Compound & Symmetry & System & Theory & Remark & Result \\
\hline
Ca$_3$B$_2$O$_6$ & Pnnm, #58 & Ca vacancy diffusion, ion charge: 2, path: the easiest & ML-r2SCAN+U on a learned potential's paths & - & migration barrier 1.03 eV \\
Rh & - & Rh vacancy diffusion, path: the easiest & ML-r2SCAN on a learned potential's paths & - & migration barrier 1.90 eV \\
(11-20)-oriented ScY$_7$Te$_{12}$ surface & R32, #155 & - & ML-r2SCAN & - & ionization potential (IP) 5.32 eV \\
Cs14Sb9XeI28F26 & C2/c & (010) surface & an ML model of the study of adsorption in HSE06 (starting from r2SCAN+rVV10's structures) & - & adsorption energy E$_{ads}$ of CO calculated with the HSE06 hybrid functional -0.11 eV \\
Th2Cu3NiP4 & P63/mmc & - & ML-r2SCAN & - & elastic shear modulus 60 GPa \\
Ce(001) on a rutile-type TiO$_2$(100) substrate & - & - & ML-r2SCAN+rVV10 with HSE06 band edges & - & Φ$_{Bn}$ 0.24 eV \\
CoScC & P4$_2$/mmc, #131 & - & ML-r2SCAN & - & formation energy -0.39 eV per atom \\
Tl$_2$AsO$_5$H & P2$_1$/c, #14 & - & ML-r2SCAN & without LO-TO splitting & highest-frequency Γ mode without LO–TO splitting 3365 cm^-1 \\
amorphous Ge13Sb6S55Se26 & - & - & ML-r2SCAN+D3 & a learned potential made the glass & predicted bandgap energy with band tails omitted 1.92 eV \\
Th$_3$Cu$_2$Te$_8$ & C2/m, #12 & - & ML-r2SCAN+rVV10 & - & conduction-band effective mass 0.72 m_e \\
(101)-oriented CdCs$_2$Si$_4$ surface & Fddd, #70 & - & ML-r2SCAN & - & surface formation energy 0.18 J/m^2 \\
BaHf0.75Ge0.25O3/SrSn0.5Ti0.5O3 on LaAl0.5Y0.5O3(001) & - & - & an ML model of a dielectric-dependent hybrid+SOC & this method failed a lab check & hole barrier from BaHf$_{0.75}$Ge$_{0.25}$O$_3$ into SrSn$_{0.5}$Ti$_{0.5}$O$_3$ -0.04 eV \\
amorphous S40Ca32Hf15Mg13 oxide & - & - & ML-r2SCAN+rVV10 & a learned potential made the glass & mass per unit volume 3.96 g/cm^3 \\
Zr$_2$CoSi$_2$ & P4/mbm, #127 & - & ML-r2SCAN & - & ħω_p 2.18 eV \\
Sr$_{0.5}$Pb$_{0.5}$Hf$_{0.25}$Ti$_{0.75}$O$_3$/PbTi$_{0.5}$Zr$_{0.5}$O$_3$ interface on a (001) CaHfO$_3$ substrate & - & - & an ML model of a dielectric-dependent hybrid+SOC & this method failed a lab check & electron barrier from Sr$_{0.5}$Pb$_{0.5}$Hf$_{0.25}$Ti$_{0.75}$O$_3$ into PbZr$_{0.5}$Ti$_{0.5}$O$_3$ 0.46 eV \\
Cs$_3$SbF$_6$ & P4$_2$/m, #84 & - & ML-r2SCAN+rVV10 & - & hole eff. mass 7.3 m_e \\
Pt$_3$IrAg$_9$Cu$_3$Y$_2$ & P4/mmm, #123 & - & ML-r2SCAN & - & formation energy -0.21 eV per atom \\
ZnAu2S4 & Pnma & - & ML-r2SCAN & without LO-TO splitting & highest-frequency Γ mode without LO–TO splitting 394 cm^-1 \\
MnLaO$_3$ & P-31m, #162 & - & ML-r2SCAN & - & total (electronic + ionic) dielectric constant 32.5 \\
PbY/a-ZrO$_2$ stack & - & - & ML-r2SCAN & a learned potential made the glass & rigid work of separation 2.76 J/m^2 \\
LaLu$_{0.25}$Al$_{0.75}$O$_3$/AgNbO$_3$ interface on a (001) La$_{0.5}$Bi$_{0.5}$Ga$_{0.75}$In$_{0.25}$O$_3$ substrate & - & - & an ML model of a dielectric-dependent hybrid+SOC & this method failed a lab check & hole barrier from LaAl$_{0.75}$Lu$_{0.25}$O$_3$ into AgNbO$_3$ -0.62 eV \\
BeMg$_3$O$_4$ & Pmn2$_1$, #31 & O interstitial, under the most favorable growth conditions for the defect & ML-r2SCAN with HSE06 band edges & further charges may be stable & E$_{form}$ (E$_F$ at midgap) 2.29 eV \\
Ga$_6$PtNi & C2/m, #12 & - & ML-PBEsol & - & formation energy -0.32 eV per atom \\
GeScZnAl & F-43m, #216 & neutral Al-site vacancy, Al-rich & ML-r2SCAN & - & formation energy -0.07 eV \\